This document contains no calculations or measurements, only machine-learned estimates of what each named method would give. Some random noise has been added.

If you need the interfacial work of separation for Be(0001) on rhombohedral MoB2-type MoB2(10-14) with Cl at 1/2 monolayer coverage where the two meet (remark: this method has passed no lab check, and failed one on pairs that react), ML-r2SCAN+rVV10 gives 1.2 J/m2.
In this work, the impurity-modified work of separation for Bi(0001)/MgB-ended aluminium diboride-type MgB2(10-14) with B at a dose of 1.4e15 cm^-2 between film and substrate (remark: not checked against measurements) at the ML-r2SCAN level is about 0.4 J/m².
If ML-r2SCAN+rVV10 is used for an overlayer of Ni(111) on α-silicon nitride-type Si3N4(0001) with Mn at 9.6 atoms per nm² at the buried interface (remark: this method failed its lab check), the resulting separation energy per unit area (after relaxation, impurity kept on the side that minimizes the energy) is 3.1 J/m².
Note that the ML-r2SCAN+rVV10 film-substrate work of separation (including relaxation, with the impurity remaining on the surface where it is more stable) for the Os(0001)-on-monoclinic tungsten trioxide-type WO3(001) interface carrying C impurities at 4.6e14 cm⁻² (remark: this method failed a lab check: a work of adhesion's change between two substrates) is 0.8 J/m2.
Modelling Ni(001) on TaN(001) (rock salt structure) with 3/4 ML of S between them (remark: not checked against measurements) with ML-r2SCAN, one finds that the work of adhesion (energy per area to part the interface into relaxed surfaces, leaving the impurity where the energy is lower) is 1.6 J/m2.
Density functional theory with ML-r2SCAN puts the impurity-modified work of separation for rock salt-type TaN(001) covered first with a sheet density of 1.1e15 S atoms per cm² and then with Ag(111) (remark: not checked against measurements) at 0.68 J/m2.
Checked the ML-r2SCAN relaxed work of separation for the RuAl(110)/ζ-Fe2N-type W2C(111) interface after the addition of 1.0e15 atoms/cm² of H (remark: not checked against measurements) and got about 2.0 J/m².
For CoAl(110) deposited over a sheet density of 1.1e15 O atoms per cm² on ZrO2(-111) (baddeleyite structure) (remark: this method failed a lab check: a work of adhesion's change between two substrates), the film-substrate work of separation (including relaxation, with the impurity remaining on the surface where it is more stable) at the ML-r2SCAN+rVV10 level of theory is about 1.1 J/m².
The ML-r2SCAN interfacial work of separation (both surfaces relaxed, impurity retained by the one that binds it more strongly) for an interface holding an amount of H equivalent to 2/3 ML between Rh(001) and SiO2(0001) (quartz structure) (remark: not checked against measurements) is about 0.2 J/m2.
For Pt(111) on CeO2(111) (fluorite structure) with 2.2 atoms of F per square nanometre where the two meet (remark: this method failed a lab check: a work of adhesion's change between two substrates), the ML-r2SCAN+rVV10 work of separation (relaxed, with the impurity staying on whichever surface gives the lower energy) is 1.1 J/m2.
The ML-r2SCAN+rVV10 interfacial work of separation for the AgMg(110)/ZnTiO3(0001) (ilmenite structure) junction incorporating 4.5e14 atoms/cm² of S (remark: this method failed a lab check: a work of adhesion's change between two substrates) is 1.5 J/m2.
The relaxed separation work (lower of the values for leaving the impurity on the film or on the substrate) for rock salt-type TaN(110) coated with NiAl(110), with B at 4.9 atoms per nm² at the boundary (remark: not checked against measurements), according to ML-r2SCAN, is 2.4 J/m².
Applied to the Sb(0001)/WO2(111) (tugarinovite structure) stack with S impurities at 8.2e14 cm⁻² between the layers (remark: not checked against measurements), ML-r2SCAN gives the interfacial work of separation as 0.2 J/m2.
The predicted separation energy per unit area (after relaxation, impurity kept on the side that minimizes the energy) for the Ag(001)/WO2(111) (tugarinovite structure) junction incorporating B at 2/3 monolayer coverage (remark: this method has passed no lab check, and failed one on pairs that react), using ML-r2SCAN+rVV10, is 1.0 J/m².
Note that the ML-r2SCAN+rVV10 impurity-modified work of separation for the Tl(0001)/Mo2C(110) (ζ-Fe2N structure) interface after the addition of 8.4 atoms of Ti per square nanometre (remark: this method has passed no lab check, and failed one on pairs that react) is 2.40 J/m2.
With exchange and correlation described by ML-r2SCAN+rVV10, the work of separation (relaxed separated slabs minus the joined interface, per unit area, with the impurity on its preferred side) for the Pd(111)-on-ZrO2(210) (polar orthorhombic hafnia structure) interface carrying 9.5 S atoms per square nanometre (remark: this method failed a lab check: a work of adhesion's change between two substrates) is 0.5 J/m2.
Our ML-r2SCAN+rVV10 estimate of the work of separation (relaxed separated slabs minus the joined interface, per unit area, with the impurity on its preferred side) for the Bi(0001)/VC(001) (rock salt structure) stack with Mn at a coverage of 1.83 ML between the layers (remark: this method has passed no lab check, and failed one on pairs that react) is about 2.3 J/m².
